* Gd4Mo4O11 in Pbam: ML-r2SCAN+U shifted to the HSE06 gap α at 589 nm (direct transitions only) 11.0 per μm
* CeFe₂I₈ in Cm, monoclinic: ML-r2SCAN+U+rVV10 shifted to the HSE06 gap α at 589 nm (direct transitions only) 6.9 per μm
* aluminum niobate (AlNbO₄) in Cmcm, orthorhombic: ML-r2SCAN shifted to the HSE06 gap α at 589 nm (direct transitions only) 0.0 per μm
* InGaSe3 in I41md: ML-r2SCAN+rVV10 shifted to the HSE06 gap α at 589 nm (direct transitions only) 0.1 per μm
* PuBi₆O₁₂ in P1̄, triclinic: ML-r2SCAN+U shifted to the HSE06 gap α at 589 nm (direct transitions only) 0.0 per μm
* C₁₀H₈Cl₄B₂Zn in P1̄, triclinic: ML-r2SCAN+rVV10 shifted to the HSE06 gap α at 589 nm (direct transitions only) 0.0 per μm
* Mg₂CaTe₂ in P3̄m1, trigonal: ML-r2SCAN+rVV10 shifted to the HSE06 gap α at 589 nm (direct transitions only) 1.0 per μm
* Cs2CaCdSb2 in Pmc21: ML-r2SCAN+rVV10 shifted to the HSE06 gap α at 589 nm (direct transitions only) 9.8 per μm
* AuNaCl₄ in P2₁/c, monoclinic: ML-r2SCAN+rVV10 shifted to the HSE06 gap α at 589 nm (direct transitions only) 0.0 per μm
* ordered Hg₀.₅Zn₀.₅S in I4̄2d, tetragonal: ML-r2SCAN shifted to the HSE06 gap α at 589 nm (direct transitions only) 4.4 per μm
* SnZnGe₂O₆ in C2/c, monoclinic: ML-r2SCAN shifted to the HSE06 gap α at 589 nm (direct transitions only) 0.0 per μm
* InNa₂KCl₆ in R3̄, rhombohedral: ML-r2SCAN+rVV10 shifted to the HSE06 gap α at 589 nm (direct transitions only) 0.0 per μm